| Compound | Symmetry | Functional | n(0) |
|---|---|---|---|
| cubic RbLi3TiS4 | #215 | ML-r2SCAN shifted to the HSE06 gap | 1.94 |
| orthorhombic Ca2ReMoN6 | #40 | ML-r2SCAN shifted to the HSE06 gap | 2.89 |
| CsSr8Mn2Ga5Te18 | P-1 | ML-r2SCAN+rVV10 shifted to the HSE06 gap | 2.60 |
| tetragonal Ce2NCl3 | #88 | ML-r2SCAN+U shifted to the HSE06 gap | 1.96 |
| rhombohedral Be2Tl2HgSb3F23 | #166 | ML-r2SCAN+rVV10 shifted to the HSE06 gap | 1.521 |
| orthorhombic Li2AmCl6 | #71 | ML-r2SCAN shifted to the HSE06 gap | 1.90 |
| monoclinic K5ErMo4O16 | #13 | ML-r2SCAN shifted to the HSE06 gap | 1.84 |
| rhombohedral Na8OBr3Cl3 | #166 | ML-r2SCAN+rVV10 shifted to the HSE06 gap | 1.60 |
| triclinic C11H10BrNO2S | #2 | ML-r2SCAN+rVV10 shifted to the HSE06 gap | 1.80 |
| monoclinic Tl4H10Cl2CuN2O4 | #15 | ML-r2SCAN+rVV10 shifted to the HSE06 gap | 1.89 |
| triclinic Mo4OF11 | #1 | ML-r2SCAN+U shifted to the HSE06 gap | 1.85 |
| monoclinic Sr4Ag3Mo2RuO14 | #14 | ML-r2SCAN shifted to the HSE06 gap | 2.54 |